compound; space group; method; result
Li4Zr2Ge3O12; R-3c, #167; ML-r2SCAN + spin-orbit coupling; conduction spin splitting 0.0 meV
CoCuSn; P4/nmm, #129; ML-DFT-r2SCAN; widest phonon gap 1 cm-1